According to ML-r²SCAN with HSE06 band edges, a Cs vacancy in CsK2HoAs2O8 (P-3m1, No. 164) (in the growth that favours it most) (remark: further charges may be stable) has a formation energy with the Fermi level at midgap of 0.17 eV.